Surrogate-model predictions

alpha-Al2O3 (space group R-3c), first-neighbour pair formed by the Sn-on-Al substitution and a single S atom replacing O
functional: estimated HSE06
remark: shallow levels aren't counted
+1/-1 level below the conduction band minimum: 2.37 eV

4H-SiC, Be on Si's site next to interstitial Cl
functional: surrogate HSE06
remark: shallow levels aren't counted
distance of the 0/-1 level below the conduction band: 2.33 eV